Approximate values: calculated results with some random noise added.

Here the metastable charge-state transition level (+/0) under the CBM for the sulfur-oxygen pair (S(O)–O(i)) in beta-gallium sesquioxide is given by approximate HSE06 as 2.1 eV.
For Al on Y's site next to N on O's site in cubic Y2O3 (Ia-3), the metastable charge-state transition level (+/0) under the CBM at the approximate HSE06 level of theory is 3.6 eV.
Property: metastable charge-state transition level (-/2-) under the CBM; system: the germanium-silicon pair (GeLa–SiLa) in A-lanthanum sesquioxide; approximate HSE06 value: about 1.22 eV.
For the magnesium-sulfur pair (MgHf–SO) in monoclinic hafnium(IV) oxide, the metastable charge-state transition level (3+/2+) under the CBM at the approximate HSE06 level of theory is about 4.7 eV.
Checked the approximate HSE06 metastable charge-state transition level (+/0) under the CBM for Al on Zn's site next to a vacancy of Te in ZnTe (F-43m) (remark: the host may rearrange around Al_Zn–v_Te(0); Al_Zn–v_Te can rearrange into a lower defect) and got 0.82 eV.
Method: approximate HSE06; property: metastable charge-state transition level (+/0) under the CBM; structure: the lanthanum-lanthanum pair (LaZr–LaZr) in zircon-type ZrSiO4; value: 6.20 eV.
The approximate HSE06 result for the metastable charge-state transition level (6+/5+) under the CBM of the nitrogen-fluorine pair (N(O)–F(i)) in monoclinic zirconium(IV) oxide (remark: N_O–F_i(+6) can rearrange into a lower defect; the host may rearrange around N_O–F_i(+6); N_O–F_i(+6) may not be converged; N_O–F_i can rearrange into a lower defect) is about 4.28 eV.
Applied to the vacancy-oxygen pair (Va(Si)–O(i)) in β-trisilicon tetranitride (remark: v_Si–O_i(+2) can rearrange into a lower defect; v_Si–O_i can rearrange into a lower defect), approximate HSE06 gives the metastable charge-state transition level (2+/+) under the CBM as about 3.6 eV.
Using approximate HSE06, we find that the metastable charge-state transition level (2+/+) under the CBM for the germanium-sulfur pair (GeGa–SO) in beta-gallium sesquioxide is about 3.5 eV.
For reference, the approximate HSE06 metastable charge-state transition level (6+/5+) under the CBM for C on O's site next to a vacancy of O in monoclinic HfO2 (P21/c) (remark: C_O–v_O(+6) may not be converged) is 2.30 eV.
Method: approximate HSE06; property: metastable charge-state transition level (2+/+) under the CBM; structure: the phosphorus-hydrogen pair (P(Si)–H(i)) in sinoite (disilicon dinitride oxide) (remark: P_Si–H_i(+2) is lower with its parts further apart); value: 3.65 eV.
With approximate HSE06, the metastable charge-state transition level (4+/3+) under the CBM for Mg on Zn's site next to N on O's site in InGaZnO4 (P2/m, an ordered alloy) (remark: Mg_Zn–N_O(+4) has rearranged away from the named sites; Mg_Zn–N_O(+4) may not be converged) is 1.68 eV.
Entry for the lithium-lithium pair (LiGa–LiGa) in monoclinic gallium sesquioxide: approximate HSE06 metastable charge-state transition level (2-/3-) under the CBM = 2.0 eV.
